Neural-network predictions for materials that may not exist (not first-principles results).

Calculations on ordered BeSi0.5Ge0.5Ag2Te3Se [#5] with ML-r2SCAN+rVV10 yield a vibrational free energy (298 K) of -41 meV/atom.
With ML-r2SCAN+rVV10, we obtain for Ba3CdSe4 [#65] a vibrational free energy (298 K) of -66 meV/atom.
With ML-r2SCAN+rVV10, we obtain for La4CoGe [C2/c] a vibrational free energy (298 K) of -67 meV/atom.
Calculations on Li2Ca4Ga6Ag2O17 [#8] with ML-r2SCAN yield a vibrational free energy (298 K) of 37 meV/atom.
With ML-r2SCAN, we obtain for Rb2B9P2Br3O18 [#63] a vibrational free energy (298 K) of 85 meV/atom.
With ML-r2SCAN+U, we obtain for BeSr2CoO5 [#140] a vibrational free energy (298 K) of 33 meV/atom.
With ML-r2SCAN, we obtain for Sc4O3(BO3)2 [#14] a vibrational free energy (298 K) of 71 meV/atom.
With ML-r2SCAN, we obtain for Sb7GeIrO8 [F-43m] a vibrational free energy (298 K) of 6 meV/atom.
With ML-r2SCAN, we obtain for ScAlIr2Pb2O12 [#149] a vibrational free energy (298 K) of 38 meV/atom.
With ML-r2SCAN, we obtain for Mn3AsSe2 [Immm] a vibrational free energy (298 K) of -35 meV/atom.
With ML-r2SCAN, we obtain for Cu2CdGeTe2S2 [#42] a vibrational free energy (298 K) of -36 meV/atom.
Calculations on CoSn2Ge3 [Cc] with ML-r2SCAN+rVV10 yield a vibrational free energy (298 K) of -29 meV/atom.
With ML-r2SCAN, we obtain for BiMn2O4 [#227] a vibrational free energy (298 K) of 18 meV/atom.
Calculations on MgNiAl4O8 [R3m] with ML-r2SCAN yield a vibrational free energy (298 K) of 72 meV/atom.
With ML-r2SCAN, we obtain for NaH [#225] a vibrational free energy (298 K) of 56 meV/atom.
With ML-r2SCAN, we obtain for NaPr2PdO6 [P21/c] a vibrational free energy (298 K) of 26 meV/atom.